Estimates, from a fitted model

compound | ML-estimated band gap [eV]
CdAl$_{1.96}$Ga$_{0.04}$S$_4$ 3.90
H7 N5 S3 Sr1 3.27
Al0.997B0.003As 2.15
Cs2Sn0.95Te0.05I4Br2 1.39
Tm2Ta3B3S15 1.86
SiV4Se7.75S0.25 0.39
CaS0.08Se0.92 3.94
K$_6$CdS$_{0.6}$Te$_{3.4}$ 2.39
Cs$_{0.3}$K$_{0.7}$GeBr$_3$ 2.69
Hg1 Rb1 Se3 Tm1 2.38
BaIn2Se3.99S0.01 2.59
Bi1 Br3 H1 La1 S1 2.08
Ba3 Ge3 Mg4 Se13 2.39
GaAs0.71P0.29 1.77
Cu1 S4 Sn1 Zn1 1.25
In$_2$Fe$_{0.25}$Co$_{0.75}$S$_4$ 1.33
Li1 Pb1 Sb3 Se6 0.86
Hg1 K2 Se2 2.38
B1 Cs3 F26 Sb4 6.39
Cs$_2$Sn$_{0.97}$Ga$_{0.04}$I$_{5.96}$ 1.22
B$_{0.1}$As$_{0.9}$Ag$_{1.75}$Sb$_{5.75}$Se$_{11}$ 1.08
Bi9Tl4Ag3Se17 0.32
Hf1 I1 Sb1 0.54
Ba2 Co1 O2 Rb2 Se2 1.86